Values estimated by a neural network for real and hypothetical materials (not simulated directly):

When Ca3La on a ZrO2 substrate is calculated with ML-DFT-r2SCAN (remark: a learned potential made the glass), the unrelaxed work of separation is 3.73 J/m².
We ran ML-DFT-r2SCAN on Mg3Nb on amorphous HfSiO4 (remark: a learned potential made the glass) and found that its unrelaxed work of separation is 1.34 J/m².
We ran ML-DFT-r2SCAN on crystalline ZrN on a HfSiO4 substrate, with 2 O/nm² at the interface (remark: a learned potential made the glass) and found that its unrelaxed work of separation is 2.62 J/m².
When Bi3Mn on a ZrO2 substrate is calculated with ML-DFT-r2SCAN (remark: a learned potential made the glass), the unrelaxed work of separation is 0.20 J/m².
When Pb3W on a SiO2 substrate is calculated with ML-DFT-r2SCAN (remark: a learned potential made the glass), the unrelaxed work of separation is 0.07 J/m².
When Cd on a HfSiO4 substrate is calculated with ML-DFT-r2SCAN (remark: a learned potential made the glass), the unrelaxed work of separation is 0.28 J/m².
When Co3Au on a ZrO2 substrate is calculated with ML-DFT-r2SCAN (remark: a learned potential made the glass), the unrelaxed work of separation is 1.06 J/m².
When crystalline W3TaC4 on an Al2O3 substrate is calculated with ML-DFT-r2SCAN (remark: a learned potential made the glass), the unrelaxed work of separation is 1.25 J/m².
We ran ML-DFT-r2SCAN on crystalline HfTaC2 on a HfSiO4 substrate (remark: a learned potential made the glass) and found that its unrelaxed work of separation is 1.32 J/m².
We ran ML-DFT-r2SCAN on Ta3W on amorphous Al2O3 (remark: a learned potential made the glass) and found that its unrelaxed work of separation is 3.08 J/m².
When largely disordered Mg3Mo on amorphous HfO2 is calculated with ML-DFT-r2SCAN (remark: a learned potential made the glass), the unrelaxed work of separation is 2.55 J/m².
When NbPb on amorphous SiO2 is calculated with ML-DFT-r2SCAN (remark: a learned potential made the glass), the unrelaxed work of separation is 0.04 J/m².